# Surrogate-model predictions for real and hypothetical materials

Al2Ni4Hg12Pd5 [Pbam] / ML-r2SCAN / formation enthalpy: -0.12 eV per atom
Y3GeS [C2, #5] / ML-PBEsol / formation enthalpy: -1.26 eV per atom